Estimated by a model fitted to DFT

Compound  Method  Interfacial work of separation [J/m^2]
Cd (0001) [P6₃/mmc]/AuZn (111) [Pm3̄m] interface  ML-r²SCAN+rVV10  1.59
NaInS₂ (101̄4) [R3̄m]/Mg₂Ge (111) [Fm3̄m] interface  ML-r²SCAN+rVV10  0.83